Estimated by a model fitted to DFT

## BAs, Nb substituting B and migrating via a B vacancy with charge +2, zinc-blende
ML-estimated r2SCAN results
activation energy for migration: 4.04 eV

## InP in F-43m, migration of interstitial Bi, zinc-blende, charge +3
ML-estimated r2SCAN results
migration enthalpy: 1.38 eV

## ZnSe in F-43m, interstitial Si diffusion, zinc-blende, charge -2
estimated r2SCAN results
migration barrier: 0.93 eV

## Y3Al5O12 in Ia-3d, +1 state of Ga(i), garnet
surrogate r2SCAN results
long-range migration barrier: 0.67 eV

## orthorhombic YF3, Sn_i, q = 0
ML-estimated HSE06 results
migration barrier: 0.7 eV

## SiC in F-43m, diffusing In interstitials carrying total charge +1, 3C
ML-estimated r2SCAN results
migration enthalpy: 2.43 eV

## bixbyite Y2O3, interstitial Cl carrying total charge -1
surrogate HSE06 results
long-range migration barrier: 1.62 eV

## GaSb, +1 state of Ti interstitial, zinc-blende
ML-estimated r2SCAN results
hopping barrier for long-range diffusion: 1.34 eV

## NiSi2 in Fm-3m, Si-site Br with an adjacent Si vacancy, fluorite-type
ML-estimated r2SCAN results
long-range migration barrier: 1.65 eV

## AlN, +4 state of Hf on interstitial sites, wurtzite
ML-estimated r2SCAN results
migration barrier: 1.91 eV

## ZnO in P63mc, interstitial Ga diffusion, wurtzite, charge +1
ML-estimated r2SCAN results
migration enthalpy: 0.85 eV

## NiSi in Pnma, Ti_Si-V_Si pair, orthorhombic
surrogate r2SCAN results
activation energy for migration: 1.66 eV

## MgO in Fm-3m, Cr migration by the interstitial mechanism, rock-salt, charge 0
ML-estimated r2SCAN results
long-range migration barrier: 0.36 eV

## Al2O3 in C2/m, migration of interstitial Bi, θ-phase, charge +5
surrogate r2SCAN results
rate-limiting migration barrier: 2.45 eV

## In2O3, Y interstitial [+3], bixbyite
surrogate HSE06 results
migration barrier: 1.63 eV

## Ge in Fd-3m, +2 state of Cr_Ge + V_Ge complex, diamond-cubic
ML-predicted r2SCAN results
migration energy: 1.22 eV